Estimates, from a fitted model

Columns: ML-estimated band gap energy [electron-volts]; ML-estimated temperature of fusion [K]; ML-estimated incompressibility [gigapascals]
MnI1.9Br0.1: 4.09 872 17.9
Er$_{6}$In$_{32}$S$_{21}$ (No. 157): 1.06 1006 45.1
BiON0.64I0.36: 1.63 1055 60
Ga$_{1.03}$Al$_{0.97}$S$_{3}$: 3.40 1294 43.5
Ba$_{4}$Sc$_{2}$Bi$_{2}$As$_{2}$Se$_{13}$: 1.01 1221 39.4
RbErCdTe$_{3}$: 1.79 1302 21.3
B2O12Ta3Yb: 4.13 2016 183
Bi$_{4}$Sn$_{7}$O$_{13}$ (No. 12): 1.76 1122 52
Ba2As1.96P0.04O7: 4.85 1453 55
EuErAgS$_{3}$: 2.02 1543 59
Zn$_{2}$NF (No. 225): 3.33 1426 121
SnS$_{0.6}$O$_{0.4}$: 1.22 1061 32.4
Sr$_{0.2}$La$_{1.8}$CuO$_{4}$ (No. 139): 1.96 1956 136
Cu$_{2}$CdGeS$_{3.09}$O$_{0.91}$: 2.00 1210 80
Cu$_{2.05}$Mn$_{0.98}$Sn$_{0.891}$Ge$_{0.099}$Se$_{4}$: 1.26 1032 58
Sc$_{2}$Tl$_{8}$Zn$_{3}$Sn$_{6}$Se$_{22}$: 1.41 953 26.3